Neural-network predictions (not first-principles results).

- Ge–Mg–O–N glass (28.8 at.% Ge, 12.3 at.% Mg, 37.1 at.% O and 21.8 at.% N): ML-r2SCAN meta-GGA (remark: a learned potential made the glass) zero-frequency dielectric constant 10.2
- amorphous Ge24Pb64S12: ML-r2SCAN meta-GGA (remark: a learned potential made the glass) zero-frequency dielectric constant 29.6
- Sr25.3Ge7.5W6.7O60.5 glass: ML-r2SCAN meta-GGA (remark: a learned potential made the glass) zero-frequency dielectric constant 11.9
- Si22.4La7.5B5.7O64.5 glass: ML-r2SCAN meta-GGA (remark: a learned potential made the glass) zero-frequency dielectric constant 7.41
- Al16.3Ge11.3Te3.9P3.9O64.6 glass: ML-r2SCAN meta-GGA (remark: a learned potential made the glass) zero-frequency dielectric constant 7.6
- SiCOH glass (atomic ratio Si:C:O:H = 21:37:10:32, ρ = 2.309 g/cm³): ML-r2SCAN meta-GGA (remark: a learned potential made the glass) zero-frequency dielectric constant 6.49
- BaGeTeSe glass (atomic ratio Ba:Ge:Te:Se = 17:34:7:42): ML-r2SCAN meta-GGA (remark: a learned potential made the glass) zero-frequency dielectric constant 17.3
- SiN1.5 glass (ρ = 2.685 g/cm³): ML-r2SCAN meta-GGA (remark: a learned potential made the glass) zero-frequency dielectric constant 7.24
- In15.2Ge14.5Al7.4O62.9 glass: ML-r2SCAN meta-GGA (remark: a learned potential made the glass) zero-frequency dielectric constant 11.4
- amorphous Ti38Ge34Nb20Y8 oxide: ML-r2SCAN meta-GGA (remark: a learned potential made the glass) zero-frequency dielectric constant 16.3
- amorphous Sn52In25Ge13Mn10 oxide: ML-r2SCAN meta-GGA (remark: a learned potential made the glass) zero-frequency dielectric constant 14.2
- GeSbSe glass (atomic ratio Ge:Sb:Se = 19:24:57): ML-r2SCAN meta-GGA (remark: a learned potential made the glass) zero-frequency dielectric constant 19.4
- SiCN:H glass (52 at.% Si, 9 at.% C, 30 at.% N and 9 at.% H, ρ = 2.604 g/cm³): ML-r2SCAN meta-GGA (remark: a learned potential made the glass) zero-frequency dielectric constant 11.3
- amorphous Ge42N31Na14B13 oxide: ML-r2SCAN meta-GGA (remark: a learned potential made the glass) zero-frequency dielectric constant 6.49
- Si15.4In10.2Sn9.5O65 glass: ML-r2SCAN meta-GGA (remark: a learned potential made the glass) zero-frequency dielectric constant 9.5
- Si–B–Zr–O–N glass (24.8 at.% Si, 10.4 at.% B, 4.8 at.% Zr, 30 at.% O and 30 at.% N): ML-r2SCAN meta-GGA (remark: a learned potential made the glass) zero-frequency dielectric constant 7.31